Neural-network predictions for known or invented materials:

YTe11 (space group I41/amd) | ML-r2SCAN | density: 5.92 g/cm³
monoclinic La2Tb4O8(O2) (space group P2/m, #10) | ML-r2SCAN+rVV10 | density: 7.64 g/cm³